{"formula": "MnAuSn2", "sg": "P-3m1", "xc": "ML-DFT (r2SCAN)", "estimated band gap [eV]": 0.00}